Estimates, from a fitted model

For each compound: ML-estimated room-temperature thermal conductivity [W/(cm K)]; ML-estimated Debye temperature θ_D [kelvin]; ML-estimated Youngs modulus [gigapascals]; ML-estimated mean atomic volume [Å³]
monoclinic Sr4ErB3O10 (Cm) is 0.0159 410 101 13.50
Gd3NbO7 is 0.0099 420 182 13.64
IrW2O6 is 0.062 370 194 11.87
LiAl0.8Ga0.2Se2 is 0.0323 280 48.4 22.8
Mg3CrSi is 0.0318 460 110 18.10
YbCuSb is 0.0259 240 90 22.0
Rb2Cu2Br4O13 is 0.0135 220 32.1 16.52
AgBe4As3 is 0.074 390 119 14.82